Estimates, from a fitted model

For each compound: ML-estimated band gap [eV]; ML-estimated thermal conductivity [W/(m K)]; ML-estimated formation enthalpy per atom [eV/atom]; ML-estimated bulk modulus K [GPa]
CaZn₀.₈Ba₀.₂SO = 3.86 2.07 -2.26 70
NaCs2RhBr6 = 1.83 0.51 -1.46 18
AgCrHfS₃.₂Se₀.₈ = 1.13 0.76 -1.06 71
As₂Pb₃S₈ = 1.86 0.81 -0.31 26
Sb₁.₉P₀.₁O₃ = 3.35 1.52 -1.52 33
Be₃Bi₂ = 0.22 7.1 0.12 60
NiPO₃ = 4.11 6.5 -1.98 90
MgO₀.₉₉F₀.₀₁ = 7.83 43.0 -3.14 160
Ge0.4Sn0.6O2 = 3.93 38.9 -1.98 220
Sr0.61La0.39FeO2.988 = 1.09 4.21 -2.50 150
Sr2Sb2Ge3O2 = 0.98 1.66 -1.22 48
KNb₃O₁₀Sr₂ = 3.36 1.89 -3.05 100
Rb₀.₂₅Cs₀.₇₅PbI₃ = 1.90 0.236 -1.05 12
W₀.₀₁Sb₀.₉₉SeI = 1.63 0.87 -0.26 21
CuV₂WO₈ = 1.16 2.55 -2.11 120
NaScH₂Br₆ = 3.91 1.00 -1.37 12
NaAsSi₂O₆ = 5.41 2.33 -2.52 51
Ba₃SrTi₈N₈O₈ (#1) = 2.06 2.71 -2.39 120
CuHg3(SeBr2)2 = 1.78 0.452 -0.48 24
NaGdTe2 = 2.13 1.42 -1.50 30
SrAg₂GeSe₄ = 1.38 0.51 -0.77 41
KSb3PbSe6 = 1.02 0.54 -0.45 27
Ba₆Al₂SnSe₁₁ = 2.17 0.61 -1.79 35
K2Nd2As2Se9 = 1.66 0.78 -1.09 24